Estimated by a model fitted to DFT

At the ML-predicted r²SCAN+rVV10 level, hexagonal NbAu₂ (112̄0) on top of rhombohedral barium titanate (112̄0) (remark: this method failed a lab check: work of separation) shows a work of separation W_sep of 1.4 J/m^2.

According to ML-predicted r²SCAN+rVV10, cubic lanthanum hexaboride (111) on top of orthorhombic silver sulfate (001) (remark: this method failed a lab check: work of separation) has a work of separation W_sep of 1.4 J/m^2.

According to ML-predicted r²SCAN+rVV10, tetragonal molybdenum disilicide (101) on top of hexagonal YCu₅ (112̄1) has a work of separation W_sep of 3.3 J/m^2.

According to ML-predicted r²SCAN+rVV10, hexagonal Ti₃Se₄ (101̄0) on top of cubic gallium arsenide (110) (remark: this method failed a lab check: work of separation) has a work of separation W_sep of 1.01 J/m^2.

At the ML-predicted r²SCAN+rVV10 level, rhombohedral Ti₈C₅ (0001) on top of cubic calcium (111) shows a work of separation W_sep of 2.57 J/m^2.

According to ML-predicted r²SCAN+rVV10, a lithium (110)/gallium nitride (112̄0) (wurtzite type) stack (remark: this method failed its lab check) has a work of separation W_sep of 1.84 J/m^2.

According to ML-predicted r²SCAN+rVV10, tetragonal TiGa₃ (112) on top of orthorhombic distrontium silicide (001) (remark: this method failed a lab check: work of separation) has a work of separation W_sep of 1.44 J/m^2.

At the ML-predicted r²SCAN+rVV10 level, cubic scandium dodecaboride (100) on top of spinel zinc thioaluminate (100) (remark: this method failed a lab check: work of separation) shows a work of separation W_sep of 1.22 J/m^2.

According to ML-predicted r²SCAN+rVV10, cubic LaMg (110) on top of antifluorite sodium oxide (111) (remark: this method failed a lab check: work of separation) has a work of separation W_sep of 0.81 J/m^2.

At the ML-predicted r²SCAN+rVV10 level, tetragonal Nb₄N₅ (001) on top of tetragonal Nb₃Si₂ (100) shows a work of separation W_sep of 3.48 J/m^2.

According to ML-predicted r²SCAN+rVV10, P4mm BaTiO3(100) on Fd-3m ZnGa2O4(100) has a work of separation W_sep of 2.02 J/m^2.

According to ML-predicted r²SCAN+rVV10, a sodium (110)/O-ended PtCoO₂ (0001) (delafossite type) stack (remark: this method has passed no lab check, and failed one on pairs that react) has a work of separation W_sep of 3.35 J/m^2.

According to ML-predicted r²SCAN+rVV10, I4/mmm Cs2HgO2(001) on Fm-3m SrTe(100) has a work of separation W_sep of 0.19 J/m^2.

At the ML-predicted r²SCAN+rVV10 level, Sr(111) on Ta-ended TaN(0001) (tungsten carbide structure) (remark: this method has passed no lab check, and failed one on pairs that react) shows a work of separation W_sep of 2.3 J/m^2.

At the ML-predicted r²SCAN+rVV10 level, rhombohedral Bi₄Se₃ (0001) on top of hexagonal zinc sulfide (101̄0) [4H polytype] (remark: this method failed a lab check: work of separation) shows a work of separation W_sep of 0.34 J/m^2.

At the ML-predicted r²SCAN+rVV10 level, tetragonal TiAlN₂ (110) [rock salt (100)] on top of monoclinic gallium telluride (201̄) (remark: this method failed a lab check: work of separation) shows a work of separation W_sep of 0.41 J/m^2.

According to ML-predicted r²SCAN+rVV10, trigonal zirconium diselenide (0001) on top of β-BaCu₄S₃ (010) has a work of separation W_sep of 0.53 J/m^2.

At the ML-predicted r²SCAN+rVV10 level, rhombohedral molybdenum diboride (101̄4) on top of hexagonal magnesium telluride (101̄0) (remark: this method failed a lab check: work of separation) shows a work of separation W_sep of 1.26 J/m^2.

At the ML-predicted r²SCAN+rVV10 level, monoclinic PbTi₃O₇ (100) on top of cubic beryllium selenide (110) shows a work of separation W_sep of 0.36 J/m^2.

According to ML-predicted r²SCAN+rVV10, hexagonal NdGa₂ (101̄2) on top of trigonal CaMg₂Sb₂ (0001) (remark: this method failed a lab check: work of separation) has a work of separation W_sep of 1.41 J/m^2.

At the ML-predicted r²SCAN+rVV10 level, orthorhombic platinum silicide (100) on top of α-Ti₂Se (110) shows a work of separation W_sep of 3.54 J/m^2.

At the ML-predicted r²SCAN+rVV10 level, zircon-type terbium vanadate (110) on top of trigonal Mg₃Nb₆O₁₁ (0001) shows a work of separation W_sep of 1.57 J/m^2.

According to ML-predicted r²SCAN+rVV10, trigonal discandium carbide (101̄0) on top of fluorite calcium fluoride (111) (remark: this method failed a lab check: work of separation) has a work of separation W_sep of 0.96 J/m^2.

At the ML-predicted r²SCAN+rVV10 level, P63/m Ti3Se4(10-10) on P-3m1 SnS2(0001) (remark: this method failed a lab check: work of separation) shows a work of separation W_sep of 1.15 J/m^2.